Estimates, from a fitted model

# ML-estimated Debye temperature Θ_D [K]; ML-estimated formation enthalpy [eV/atom]; ML-estimated volume per atom [Å³ per atom]; ML-estimated thermal conductivity λ [W/(m K)]; ML-estimated highest phonon frequency [cm⁻¹]
Zr$_{2}$Ni$_{0.46}$Fe$_{0.54}$ 240 -0.28 18.80 6.4 216
Ti$_{4}$Mn$_{2}$O 450 -0.96 13.57 6.6 521
Mn0.187Zn0.033Ni0.74O1.04 540 -1.44 9.46 9.1 561
YNi$_{3}$Ge$_{9}$ 350 -0.33 16.45 14.0 270
Dy$_{2}$Hf$_{3}$Si$_{4}$ 360 -0.88 19.05 15.1 405
La0.98Bi0.7695Sc0.0405Te1.21 200 -1.37 31.7 8.5 155
AgSb$_{2}$Eu 200 -0.68 26.2 9.3 150
Yb$_{2}$PtBi 160 -1.05 25.3 3.21 146